# Surrogate-model predictions for known or invented materials (not first-principles results)

According to ML-r2SCAN+rVV10 with HSE06 band edges, a fluorite-type PtIn2 (110)/orthorhombic Li2PdO2 (001) Schottky contact (remark: this method failed a lab check) has an n-type barrier height of 1.37 eV.

At the ML-r2SCAN+rVV10 level, the monoclinic Rb2PuO2Cl4 (001) surface (C2/m) (from the bulk band edges) shows an ionization potential of 6.62 eV.

According to ML-r2SCAN+rVV10, cubic BeS (110) on B1 MgO (100) (remark: this method failed a lab check) has a W_sep of 0.34 J m⁻².

At the ML-r2SCAN+rVV10 level, the Nb2CuSe4 homobilayer (remark: this method failed a lab check) shows a work of separation W_sep of 0.402 J m⁻².

At the ML-r2SCAN+rVV10 with HSE06 band edges level, trigonal BeF2 (10-10) grown on hexagonal WS2 (0001) shows a VBO (BeF2 − WS2) of -6.59 eV.

According to ML-r2SCAN+rVV10, Cu(001) on ZnWO4(010) (wolframite structure) (remark: this method failed a lab check) has a W_sep of 0.92 J m⁻².

At the ML-r2SCAN on a learned potential's paths level, Ag diffusion via vacancies in orthorhombic Ag2HgSiS4 (Pmn2_1) (ion charge: 1, path: the easiest) shows a barrier height for migration of 0.42 eV.

According to ML-r2SCAN+rVV10, a-Ge0.47Si0.37W0.16O2.16 (remark: a learned potential made the glass) has a density of 3.54 g/cm³.